Predictions of a model fitted to DFT for materials that may not exist (not first-principles results):

Calculations on the calcium gold germanide CaAu₂Ge₂ (P4/nmm) with ML-DFT-r2SCAN yield an elastic stiffness constant C33 of 120 GPa.